# Neural-network predictions for real and hypothetical materials

Formula & Symmetry & Method & Static permittivity \\
\hline
Rb3K3P2 & #5 & ML-r2SCAN meta-GGA & 13.7 \\
Tl2CaO4 & I4/m & ML-r2SCANh & 15.5 \\
PbBe3O4 & P-62c & ML-r2SCAN meta-GGA & 19.2 \\
Tl2USnSe4 & P2/m & ML-r2SCAN and r2SCAN+rVV10 & 38.6 \\
Hg2Cr3Sr4F18 & #1 & ML-r2SCAN+U and HSE06 & 8.9 \\
RbSr3Ta3WO14 & P4/mmm & ML-r2SCAN meta-GGA & 62.0 \\
AgGdBaS3 & #63 & ML-r2SCAN+rVV10 and PBEsol & 16.3 \\
CdRaSi5Te9Se3 & #40 & ML-r2SCAN+rVV10 & 9.5 \\
Mo2SnO8 & #5 & ML-r2SCAN and r2SCAN+rVV10 & 11.6 \\
MgGe4V8O16F8 & #1 & ML-r2SCAN+U and HSE06 & 9.0 \\
MgSi2O5 & #13 & ML-r2SCAN meta-GGA & 5.17 \\
CsGa(NH2)4 & P4/n & ML-r2SCAN and r2SCAN+rVV10 & 6.9 \\
BiV3La2O12 & #41 & ML-r2SCAN meta-GGA & 23.5 \\
Hg3Cs2Ge2S8 & #146 & ML-r2SCAN and r2SCAN+rVV10 & 10.4 \\
YScO4 & #2 & ML-r2SCAN meta-GGA & 14.3 \\
SnIn2ZnO6 & #164 & ML-r2SCAN meta-GGA & 14.0 \\
Ga4MnHgS8 & #81 & ML-PBEsol+U & 10.3 \\
In2CaSe4 & #70 & ML-r2SCAN meta-GGA & 13.7 \\
Ta3N5 & Imm2 & ML-r2SCAN meta-GGA & 40.7 \\
InCrBa2Cs2F12 & #225 & ML-r2SCAN meta-GGA & 7.9 \\
Bi2Cu3Ga4O12 & #141 & ML-r2SCAN and HSE06 & 20.7 \\
CrHf6Ge2N2O24 & #2 & ML-r2SCAN and r2SCAN+rVV10 & 10.4 \\
La7ScSe8S4 & I-43m & ML-r2SCAN and r2SCAN+rVV10 & 20.5 \\
Y2CdO4 & C2/m & ML-r2SCANh & 15.3 \\